Properties predicted by machine learning for known or invented materials:

We ran ML-r2SCAN meta-GGA on Sr$_4$ZrTi$_3$O$_{12}$ [Pmmm, No. 47] (temperature: 300) and found that its isotopically pure average lattice thermal conductivity at 300 K (r2SCAN, BTE) is 3.22 W m⁻¹ K⁻¹.
We ran ML-r2SCAN meta-GGA on Cs$_3$Sn$_3$SbPbO$_9$ [P2$_1$, No. 4] (for T = 300 K) and found that its phonon thermal conductivity of the isotopically pure crystal is 0.75 W m⁻¹ K⁻¹.
When C$_5$H$_{18}$B$_9$N [P$\bar{1}$, No. 2] is calculated with ML-r2SCAN meta-GGA, the isotopically pure average lattice thermal conductivity at 300 K (r2SCAN, BTE) is 1.46 W m⁻¹ K⁻¹.
When Ra2Bi2O2Se3 [C2/m] (at 300 K) is calculated with ML-r²SCAN+rVV10, the phonon thermal conductivity of the isotopically pure crystal is 1.43 W m⁻¹ K⁻¹.
When PbFe$_3$(CO$_3$)$_4$ [C2, No. 5] (for T = 300 K) is calculated with ML-r²SCAN+U, the phonon thermal conductivity of the isotopically pure crystal is 1.85 W m⁻¹ K⁻¹.
When Be2PN3 [Imm2] (temperature: 300) is calculated with ML-r2SCAN meta-GGA, the isotopically pure average lattice thermal conductivity at 300 K (r2SCAN, BTE) is 200 W m⁻¹ K⁻¹.
We ran ML-r²SCAN+U on Li$_3$CuF$_6$ [I4$_1$/amd, No. 141] (for T = 300 K) and found that its phonon thermal conductivity of the isotopically pure crystal is 2.51 W m⁻¹ K⁻¹.
When CuScO$_2$ [R$\bar{3}$m, No. 166] (temperature: 300) is calculated with ML-r2SCAN meta-GGA, the isotopically pure average lattice thermal conductivity at 300 K (r2SCAN, BTE) is 25.8 W m⁻¹ K⁻¹.
When Mg$_3$SrO$_4$ [P$\bar{4}$3m, No. 215] (for T = 300 K) is calculated with ML-r2SCAN meta-GGA, the phonon thermal conductivity of the isotopically pure crystal is 18.9 W m⁻¹ K⁻¹.
When Ba3Ca2Ti2N6 [P-43m] is calculated with ML-r2SCAN meta-GGA, the isotopically pure average lattice thermal conductivity at 300 K (r2SCAN, BTE) is 2.81 W m⁻¹ K⁻¹.
We ran ML-r2SCAN meta-GGA on La$_3$BeBiS$_7$ [P6$_3$, No. 173] (for T = 300 K) and found that its phonon thermal conductivity of the isotopically pure crystal is 1.33 W m⁻¹ K⁻¹.
When GaScS$_3$ [R3c, No. 161] is calculated with ML-r²SCAN+rVV10, the isotopically pure average lattice thermal conductivity at 300 K (r2SCAN, BTE) is 3.15 W m⁻¹ K⁻¹.
We ran ML-r²SCAN+rVV10 on MgGa2HgS5 [P-4m2] and found that its isotopically pure average lattice thermal conductivity at 300 K (r2SCAN, BTE) is 3.06 W m⁻¹ K⁻¹.
When Mg2SnSiN4 [I-4] (at 300 K) is calculated with ML-r2SCAN meta-GGA, the phonon thermal conductivity of the isotopically pure crystal is 47 W m⁻¹ K⁻¹.
We ran ML-r²SCAN+rVV10 on GaGe2AsTe6 [R3] (temperature: 300) and found that its isotopically pure average lattice thermal conductivity at 300 K (r2SCAN, BTE) is 1.31 W m⁻¹ K⁻¹.
We ran ML-r2SCAN meta-GGA on KClO$_4$ [I4$_1$/a, No. 88] (for T = 300 K) and found that its phonon thermal conductivity of the isotopically pure crystal is 1.26 W m⁻¹ K⁻¹.
When Ni$_3$Zn$_{13}$O$_{16}$ [Pmm2, No. 25] (temperature: 300) is calculated with ML-r2SCAN meta-GGA, the isotopically pure average lattice thermal conductivity at 300 K (r2SCAN, BTE) is 20.7 W m⁻¹ K⁻¹.
When Ga$_2$SiTe$_5$ [C2, No. 5] (for T = 300 K) is calculated with ML-r²SCAN+rVV10, the phonon thermal conductivity of the isotopically pure crystal is 2.64 W m⁻¹ K⁻¹.
When K$_6$Ba$_6$Co$_5$Se$_6$I$_6$O$_{26}$ [Cc, No. 9] (for T = 300 K) is calculated with ML-r²SCAN+U, the phonon thermal conductivity of the isotopically pure crystal is 0.63 W m⁻¹ K⁻¹.
When BiGaF$_6$ [P$\bar{1}$, No. 2] (for T = 300 K) is calculated with ML-r²SCAN+U, the phonon thermal conductivity of the isotopically pure crystal is 2.03 W m⁻¹ K⁻¹.
When RbBe$_2$(BO$_3$)F$_2$ [R$\bar{3}$c, No. 167] (for T = 300 K) is calculated with ML-r2SCAN meta-GGA, the phonon thermal conductivity of the isotopically pure crystal is 3.5 W m⁻¹ K⁻¹.
We ran ML-r2SCAN meta-GGA on ThHfO$_4$ [P2/c, No. 13] and found that its isotopically pure average lattice thermal conductivity at 300 K (r2SCAN, BTE) is 7.8 W m⁻¹ K⁻¹.
We ran ML-r2SCAN meta-GGA on Na12BiNb3O16 [R3m] and found that its isotopically pure average lattice thermal conductivity at 300 K (r2SCAN, BTE) is 2.10 W m⁻¹ K⁻¹.
When Sr16BeZn7P16 [P1] (at 300 K) is calculated with ML-r2SCAN meta-GGA, the phonon thermal conductivity of the isotopically pure crystal is 1.61 W m⁻¹ K⁻¹.
When Te$_2$NaP [F$\bar{4}$3m, No. 216] (for T = 300 K) is calculated with ML-r2SCAN meta-GGA, the phonon thermal conductivity of the isotopically pure crystal is 0.59 W m⁻¹ K⁻¹.
We ran ML-r2SCAN meta-GGA on ZnInSbTe [Cmm2, No. 35] (temperature: 300) and found that its isotopically pure average lattice thermal conductivity at 300 K (r2SCAN, BTE) is 8.0 W m⁻¹ K⁻¹.
We ran ML-r²SCAN+rVV10 on Sr$_4$W$_3$S$_7$ [Fm$\bar{3}$m, No. 225] (for T = 300 K) and found that its phonon thermal conductivity of the isotopically pure crystal is 2.23 W m⁻¹ K⁻¹.
We ran ML-r²SCAN+U on LaSSe$_4$ [P2$_1$/c, No. 14] (for T = 300 K) and found that its phonon thermal conductivity of the isotopically pure crystal is 0.86 W m⁻¹ K⁻¹.
When 6H-Ba$_3$LuRu$_2$O$_9$ (for T = 300 K) is calculated with ML-r2SCAN meta-GGA, the phonon thermal conductivity of the isotopically pure crystal is 2.75 W m⁻¹ K⁻¹.
When RbLaZnSe$_3$ [Cmcm, No. 63] is calculated with ML-r²SCAN+rVV10, the isotopically pure average lattice thermal conductivity at 300 K (r2SCAN, BTE) is 1.09 W m⁻¹ K⁻¹.
We ran ML-r2SCAN meta-GGA on LaSb$_7$O$_{19}$ [P$\bar{6}$c2, No. 188] (temperature: 300) and found that its isotopically pure average lattice thermal conductivity at 300 K (r2SCAN, BTE) is 7.8 W m⁻¹ K⁻¹.
We ran ML-r2SCAN meta-GGA on Ta$_2$Rh$_2$InSb [R$\bar{3}$, No. 148] (for T = 300 K) and found that its phonon thermal conductivity of the isotopically pure crystal is 12.1 W m⁻¹ K⁻¹.